Surrogate-model predictions

According to ML-predicted HSE06, Fe occupying one Hf site and one Ta atom in place of a host Hf atom side by side in HfO2 in Pca21 has a binding energy, neutral complex from neutral partners of 3.59 eV.